monoclinic In2FeSiSe6 [C2/m] by ML-r2SCAN+rVV10 -> modulus of rigidity (G) 15.8 GPa
Fe5CoIr2Pd6 [R3m] by ML-DFT (r2SCAN) -> Drude plasma energy ħΩ_p 4.53 eV
orthorhombic CuMn6V5 [Immm] by ML-DFT (r2SCAN) -> Drude plasma energy ħΩ_p 3.72 eV
BL MgC4N2H4Cl2 by ML-r2SCAN+rVV10 (remark: this method failed a lab check) -> work of separation 0.286 J m⁻²
SiTaMgON glass (25.3 at.% Si, 6.4 at.% Ta, 3.9 at.% Mg, 52.2 at.% O and 12.2 at.% N) by ML-DFT (r2SCAN) (remark: a learned potential made the glass) -> predicted electronic gap counting tail states 2.83 eV
magnesium silicon tantalum aluminum oxide glass (Mg0.61Si0.25Ta0.1Al0.04O1.42) by ML-hybrid DFT (HSE06) (remark: a learned potential made the glass) -> predicted electronic gap counting tail states 5.21 eV
monoclinic Al2Y3Ge4 [C2/m], (10-1)-oriented surface by ML-RPBE -> DFT-RPBE adsorption energy E_ads of O -1.44 eV
Sr2In9Ir5 [Cmcm] by ML-optB86b-vdW -> predicted bandgap energy 0.00 eV
CuP [P63mc] by ML-DFT (r2SCAN) -> intrinsic resistivity at 300 K 21.3 μΩ·cm
CaCdS2 [R3m] by ML-r2SCAN+rVV10 -> hole mass 1.47 mₑ
β-NiB4O7, (100)-oriented surface, from the bulk band edges by ML-r2SCAN+U -> ionisation energy 9.90 eV
hexagonal Cu6Y3As4P2 [P6/mmm] by ML-DFT (r2SCAN) -> Drude plasma energy ħΩ_p 3.37 eV
TlMoH2Br8 [P-1] by ML-r2SCAN+U+rVV10 -> predicted bandgap energy 0.34 eV
ZrSi8C4 [Pmm2] by ML-r2SCAN+rVV10 -> predicted bandgap energy 0.00 eV
crystalline Sr3Ca on amorphous ZrO2 with 2 O/nm² between them by ML-DFT (r2SCAN) (remark: a learned potential made the glass; this method failed a lab check) -> eWF 3.45 eV
monoclinic HfO5Se [C2/c] by ML-DFT (r2SCAN) -> electronic contribution to the dielectric constant 3.33
SrPdSnSb [Cmcm], (010) surface by ML-DFT (r2SCAN) -> electron work function 4.39 eV
orthorhombic InSiP3 [Pnma], (001)-oriented surface, from the bulk band edges by ML-r2SCAN+rVV10 -> ionisation energy 4.86 eV
HfZrCu4Al2 [P-6m2] by ML-DFT (r2SCAN) -> B_0 142 GPa
rhombohedral CoBa2 [R3m] by ML-r2SCAN+rVV10 -> formation energy 0.18 eV atom⁻¹
rhombohedral SmNaSe2 [R-3m], Ti incorporated on the Sm sublattice by ML-hybrid DFT (HSE06) (remark: further charges may be stable; 4f levels left out) -> ε(+/0) − E_v 1.09 eV
orthorhombic CuPd2P2O8 [Fddd] by ML-DFT (r2SCAN) (remark: without LO-TO splitting) -> ω_max(Γ) 1113 cm^-1
tetragonal CaNi42Ge10Pt7 [P4/mmm] by ML-DFT (r2SCAN) -> formation energy -0.19 eV atom⁻¹
tetragonal Ga4SbP3 [I-42m] by ML-r2SCAN+rVV10 -> electron band mass 0.29 mₑ